Crystal; Symmetry; System; Functional; Surface energy [J/m2]
C2H8ClN5O; P-1; (011) surface; ML-r²SCAN+rVV10; 0.21
Pd4ScMgLu3; P1, #1; (010) facet; ML-r2SCAN; 1.24